{"compound": "melt-quenched amorphous (Al2O3)0.267(SiO2)0.519(Ta2O5)0.215", "method": "ML-r2SCAN meta-GGA", "remark": "a learned potential made the glass", "formation energy [eV/atom]": -3.0}
{"compound": "Y4Rh7Ge6", "space_group": "Im-3m, cubic", "system": "neutral rhodium vacancy defect, Rh-rich", "method": "ML-r2SCAN meta-GGA", "formation energy [eV]": 2.2}
{"compound": "YMg3As3", "space_group": "R-3, rhombohedral", "system": "yttrium vacancy migration, ion charge: 2, path: the easiest", "method": "ML-HSE06 on a learned potential's paths", "migration barrier [eV]": 1.9}
{"compound": "Y3NiAl3", "space_group": "C2/m, monoclinic", "method": "ML-r2SCAN meta-GGA", "formation energy [eV per atom]": -0.5}
{"compound": "amorphous Si60Mg40 oxynitride with 32% N", "method": "ML-r2SCAN meta-GGA", "remark": "a learned potential made the glass", "formation energy [eV/atom]": -2.3}
{"compound": "Y3GaS6", "space_group": "Cmc21, orthorhombic", "system": "(110) surface, from the bulk band edges", "method": "ML-HSE06 hybrid DFT", "ionization potential [eV]": 6.4}
{"compound": "melt-quenched amorphous (Ta2O5)0.258(MgO)0.44(HfO2)0.302", "method": "ML-r²SCAN+rVV10", "remark": "a learned potential made the glass", "Young's modulus [GPa]": 118}
{"compound": "GdSeO4", "space_group": "P21/c, monoclinic", "method": "ML-r2SCAN meta-GGA", "static dielectric constant": 12}
{"compound": "In0.125Ga0.875As0.625Sb0.375/Al0.875Ga0.125As0.5625P0.4375 heterojunction grown on GaSb(001)", "method": "ML-HSE06 with spin–orbit coupling", "remark": "this method failed a lab check", "electron barrier from the first layer into the second [eV]": 0.3}
{"compound": "Ru2As", "space_group": "Fm-3m", "method": "ML-r2SCAN meta-GGA", "mean linear thermal expansion at 300 K [ppm/K]": 8}
{"compound": "Ba3Yb2MoO9", "space_group": "P-3m1, trigonal", "system": "single Mo ↔ Ba site swap, charge: 0", "method": "ML-r2SCAN meta-GGA", "energy to exchange two nearby atoms [eV]": 5.6}
{"compound": "lanthana (La2O3)", "space_group": "Ia-3, cubic", "method": "ML-HSE06 hybrid DFT", "electronic permittivity": 3.7}
{"compound": "TiW2O7", "space_group": "P-1", "method": "ML-r2SCAN meta-GGA", "mean electron effective mass [electron masses]": 1.0}
{"compound": "PtSiSb", "space_group": "Pbca, orthorhombic", "system": "tungsten substitutional on antimony", "method": "ML-DD-RSH-CAM", "remark": "further charges may be stable", "transition level above valence band (+1/0) [eV]": 0.0}
{"compound": "SmCu2Hf2", "space_group": "I4/mmm, tetragonal", "method": "ML-r2SCAN meta-GGA", "bulk modulus [GPa]": 100}
{"compound": "HfZnSn2", "space_group": "P4/mmm, tetragonal", "method": "ML-r²SCAN+rVV10", "formation energy [eV per atom]": -0.1}
{"compound": "CaZnOSe", "space_group": "I-42m", "method": "ML-HSE06 hybrid DFT", "electronic permittivity": 4.7}
{"compound": "NaTlAl2Cl8", "space_group": "R-3, rhombohedral", "system": "(10-11) surface", "method": "ML-r²SCAN+rVV10", "ionization potential [eV]": 7.8}
{"compound": "AuSn(10-10) [P63/mmc]/Sr3GaN3(0001) [P63/m] Schottky contact", "method": "ML-r²SCAN+rVV10 with HSE06 band edges", "remark": "this method failed a lab check", "electron barrier [eV]": -0.3}
{"compound": "Dy3Er6Si2PbC3", "space_group": "Pm-3m, cubic", "system": "(110) surface", "method": "ML-r2SCAN meta-GGA", "surface energy [J/m²]": 1.3}
{"compound": "Sr2LaCu2GaO7", "space_group": "Ima2, orthorhombic", "method": "ML-r2SCAN meta-GGA", "estimated band gap [eV]": 0.5}
{"compound": "TaB2(10-11) [P6/mmm]/SrTiN2(001) [P4/nmm] Schottky contact", "method": "ML-r²SCAN+rVV10 with HSE06 band edges", "remark": "this method failed a lab check", "electron barrier [eV]": 0.7}
{"compound": "cristobalite-type phosphorus oxynitride", "space_group": "I212121, orthorhombic", "system": "magnesium substitutional on phosphorus", "method": "an ML model of the study of a defect (r²SCAN, against HSE06's band edges, with one trapped carrier's self-interaction removed)", "remark": "further charges may be stable", "defect's formation energy in mid-gap, under the growth that favours it [eV]": 4.2}
{"compound": "Fr2HgTe2", "space_group": "C2/m, monoclinic", "system": "(100) surface, from the bulk band edges", "method": "ML-HSE06 hybrid DFT", "ionization potential [eV]": 4.1}